Task: estimate the ML-HSE06 result for ZnNiN2O4F6 (P-1).
Answer: estimated E_gap 4.33 eV

Task: estimate the ML-HSE06 result for the cesium aluminum selenide CsAl5Se8 (P4332).
Answer: estimated E_gap 2.39 eV

Q: What does ML-G0W0 with spin-orbit coupling give for Pa9TlAg2O24 (P-3m1)?
A: The estimated E_gap is 3.47 eV.

Task: estimate the ML-G0W0 with spin-orbit coupling result for SrHoCu3Pb5S9 (P-1) (remark: 4f levels left out).
Answer: estimated E_gap 1.32 eV

Task: estimate the ML-GW (G₀W₀@r2SCAN) result for V6Fe3Se4S8 (Aea2).
Answer: estimated E_gap 0.37 eV

Q: What does ML-HSE06 give for the potassium manganese chloride K6Mn3Cl14 (P3)?
A: The estimated E_gap is 1.30 eV.

Q: What does ML-evGW0 give for AsTeSe (P1)?
A: The estimated E_gap is 1.10 eV.

Task: estimate the ML-HSE06 with spin-orbit coupling result for GeS2 (P21/c).
Answer: estimated E_gap 3.51 eV

Q: What does ML-HSE06 give for the strontium silver rhodium fluoride SrAgRhF6 (Pm)?
A: The estimated E_gap is 3.80 eV.

Task: estimate the ML-GW (G₀W₀@HSE06) result for K14Cd3I2O3F20 (P-1).
Answer: estimated E_gap 5.83 eV

Task: estimate the ML-HSE06 result for the lanthanum promethium aluminum oxide La2PmAlO6 (Ama2) (remark: 4f levels left out).
Answer: estimated E_gap 5.09 eV

Task: estimate the ML-HSE06 result for the gallium selenide Ga3Se4 (Pnnm).
Answer: estimated E_gap 2.02 eV